Neural-network predictions for real and hypothetical materials (not calculations)

According to ML-r2SCAN, NdSc(BH4)6 (Fm-3) has a total (electronic + ionic) dielectric constant of 7.
According to ML-r2SCAN, ScBi15La16O48 (R3, No. 146) has a total (electronic + ionic) dielectric constant of 31.
At the ML-r2SCAN level, C10H11NO2 (P2, No. 3) shows a total (electronic + ionic) dielectric constant of 3.8.
At the ML-r²SCAN and r²SCAN+rVV10 level, CrAgO4 (Pbca, No. 61) shows a total (electronic + ionic) dielectric constant of 11.
According to ML-r²SCAN and r²SCAN+rVV10, AgIn2AsSe4S (I4_1md, No. 109) has a total (electronic + ionic) dielectric constant of 12.
According to ML-r2SCAN, Ba3MgGeWO9 (P63mc) has a total (electronic + ionic) dielectric constant of 17.
At the ML-r²SCAN+U, with HSE06's ε∞ level, CoGeTa2O8 (C2/m, No. 12) shows a total (electronic + ionic) dielectric constant of 34.
At the ML-r2SCAN level, BeMg7Si16O40 (P2, No. 3) shows a total (electronic + ionic) dielectric constant of 4.7.